Estimates, from a fitted model

# ML-estimated band gap [electronvolts]; ML-estimated electronic dielectric constant; ML-estimated Debye temperature [K]; ML-estimated Vickers hardness [gigapascals]; ML-estimated highest zone-center phonon frequency [cm-1]
Cu4GaSe4: 0.92, 9.7, 238, 2.05, 252
Mg12OsSe4S10: 2.27, 5.0, 359, 2.63, 387
YS0.2Se0.8BO2: 3.28, 3.79, 293, 5.5, 1501
KIn0.05Cr0.95S2: 1.78, 6.0, 351, 2.94, 347
Cs2Ti3Gd2O10: 3.44, 4.54, 392, 6.4, 840
K2LiAlH6: 4.22, 3.27, 498, 3.03, 1432
Ba5Br11: 6.44, 3.32, 174, 0.353, 120
Yb(BS2)2: 1.88, 5.7, 323, 4.24, 848
AuBiSeO: 0.74, 14.8, 185, 1.15, 393
GeO0.2Te0.8 (R3m, no. 160): 0.67, 26.0, 194, 1.49, 387
Na0.99NbAg0.01Se2O7: 3.62, 3.99, 341, 3.21, 942
GeSe0.3S0.7: 1.45, 11.9, 251, 1.36, 306
Ga4GeC4: 1.83, 8.6, 513, 9.2, 843
Zr2WH10S4N2: 2.27, 5.4, 296, 2.56, 2285
CsZn0.64W1.36O6: 4.06, 3.36, 240, 4.44, 990
SbSe0.4Te0.6Br: 1.48, 9.9, 147, 0.74, 214
BaTi0.6Zr0.4O3 (Pm-3m, no. 221): 3.22, 5.1, 506, 9.4, 653
LiInP: 1.17, 9.6, 331, 3.64, 342
BaYS3: 2.55, 5.5, 270, 2.49, 381
WS1.9Te0.1: 1.89, 11.5, 252, 6.2, 454
Pr0.92Y0.08VO4: 3.32, 3.94, 390, 5.5, 878
CuNiC4As3.88Ga0.12: 1.66, 6.9, 197, 4.19, 1310
LaS0.1O0.9I: 4.52, 4.60, 195, 2.49, 478
CaHgSeO: 2.01, 6.3, 195, 1.66, 531
Cu3PS2.9Te0.1Se: 1.97, 8.1, 308, 3.33, 479
Yb4AgHg3Se8 (C2/c, no. 15): 1.10, 9.5, 171, 1.56, 191
I4Br2O5: 2.18, 5.2, 151, 1.62, 718
Bi2S0.03Se2.97: 0.35, 21.4, 178, 1.19, 185
Cs4SrSe3: 3.22, 3.69, 123, 0.55, 133
YBi2Se4Br: 0.95, 11.2, 184, 1.12, 191
CeZn3Sb3: 0.14, 18.2, 229, 2.77, 209
BaHg3(SCl2)2: 2.95, 4.29, 149, 0.66, 351